These calculated values have been blurred a little, so none is exact.

If approximate HSE is used for the La_{Hf}–Ti_{Hf} center in hafnium(IV) silicate (HfSiO4) (I41/amd), the resulting binding energy of the complex (neutral pair from neutral constituents, positive means attraction) is about 0.83 eV.
In the case of the Ta_{Hf}–N_{i} center in monoclinic hafnium(IV) oxide (remark: Ta_Hf–N_i can rearrange into a lower defect; N_i can rearrange into a lower defect), the binding energy of the complex (neutral pair from neutral constituents, positive means attraction) from approximate HSE is about 1.85 eV.
Next is the Mg_{Zn}–Mg_{Zn} center in zinc monoxide (ZnO), where approximate HSE puts the binding energy of the complex (neutral pair from neutral constituents, positive means attraction) at about 0.82 eV.
Next is the Al_{Zn}–V_{Zn} center in zinc-blende ZnS (F-43m), where approximate HSE puts the binding energy of the complex (neutral pair from neutral constituents, positive means attraction) at 3.19 eV.
The binding energy of the complex (neutral pair from neutral constituents, positive means attraction) obtained with approximate HSE for Si on Hf's site next to Sr on Hf's site in monoclinic HfO2 (P21/c) (remark: the host may rearrange around Si_Hf–Sr_Hf(0); the host may rearrange around Sr_Hf(0)) is 1.94 eV.
For the O_{i}–O_{i} center in beta-gallium sesquioxide, we find the approximate HSE binding energy of the complex (neutral pair from neutral constituents, positive means attraction) to be -0.13 eV.
For Sn on Si's site next to interstitial Li in diamond cubic Si (Fd-3m), approximate HSE gives the binding energy of the complex (neutral pair from neutral constituents, positive means attraction) as -0.1 eV.
The short answer is that the approximate HSE binding energy of the complex (neutral pair from neutral constituents, positive means attraction) for Be on Ga's site next to N on O's site in β-Ga2O3 (C2/m) is about 0.5 eV.
In this work, the binding energy of the complex (neutral pair from neutral constituents, positive means attraction) for the Nb_{W}–H_{i} center in 2H-tungsten(IV) selenide at the approximate HSE level is 1.83 eV.
We consider the V_{Si}–V_{Si} center in elemental silicon (Si), for which the approximate HSE binding energy of the complex (neutral pair from neutral constituents, positive means attraction) is about 2.87 eV.
In this work, the binding energy of the complex (neutral pair from neutral constituents, positive means attraction) for Ge on Ga's site next to Mn on Ga's site in wurtzite GaN (P63mc) at the approximate HSE level is 1.93 eV.
For F on O's site next to a vacancy of O in rutile GeO2 (P42/mnm), we find the approximate HSE binding energy of the complex (neutral pair from neutral constituents, positive means attraction) to be 1.0 eV.
Evaluating the binding energy of the complex (neutral pair from neutral constituents, positive means attraction) for the C_{O}–Sc_{Hf} center in hafnium zirconate (HfZrO4) (Pc, ordered alloy phase) with approximate HSE gives 2.53 eV.
For the binding energy of the complex (neutral pair from neutral constituents, positive means attraction) of the Ga_{Al}–Hf_{Al} center in θ-aluminum(III) oxide, approximate HSE yields -0.1 eV.
Approximate HSE binding energy of the complex (neutral pair from neutral constituents, positive means attraction) for Sb on Ge's site next to interstitial H in rutile GeO2 (P42/mnm): about -0.57 eV.
Note that the approximate HSE binding energy of the complex (neutral pair from neutral constituents, positive means attraction) for Al on Ti's site next to interstitial H in anatase TiO2 (I41/amd) is about 3.5 eV.
